# Surrogate-model predictions for materials that may not exist (not calculations)

| Compound | Symmetry | Theory | Result |
|---|---|---|---|
| ordered Mg₀.₂₅Cd₀.₅Zn₀.₂₅Te | I4̄ | ML-r2SCAN+rVV10 | in-plane (ab) hole effective mass 0.68 m_e |
| InK₂F₄ | C2/c | ML-r2SCAN+U | vibrational free energy at 298 K -19 meV atom⁻¹ |
| FrHf₂As₃O₁₂ | R3̄c | ML-r2SCAN shifted to the HSE06 gap | refractive index in the long-wavelength limit 1.72 |
| Ir₂TiHfLa | I4̄m2 | ML-DFT-r2SCAN | single-crystal elastic constant C66 47.6 GPa |